| formula | symmetry | functional | elastic tensor component C33 [GPa] |
|---|---|---|---|
| orthorhombic AgLa3S7Sn | Pnnm | ML-r2SCAN+rVV10 and r2SCAN | 104 |
| orthorhombic BeBiClTe2 | Pnma | ML-r2SCAN+rVV10 | 42 |
| monoclinic Ni7Pd5 | P2 | ML-DFT-r2SCAN | 281 |
| orthorhombic AgMo3O14P3 | Pba2 | ML-r2SCAN+U | 135 |
| orthorhombic FeLaO4Zr2 | Cmcm | ML-DFT-r2SCAN | 286 |
| MgCu6As6 | Immm | ML-DFT-r2SCAN | 159 |
| rhombohedral Al7Mn2NiRe2 | R3m | ML-DFT-r2SCAN | 279 |
| orthorhombic GeLaMn | Pnma | ML-DFT-r2SCAN | 109 |
| BaPd2Sb2 | C2/m | ML-DFT-r2SCAN | 105 |
| tetragonal ordered AgIn4.5Ga0.5 | P4/mmm | ML-DFT-r2SCAN | 58 |
| orthorhombic Al5Fe4Ir | Pmmm | ML-DFT-r2SCAN | 249 |
| tetragonal AsFeOY | P4/nmm | ML-DFT-r2SCAN | 105 |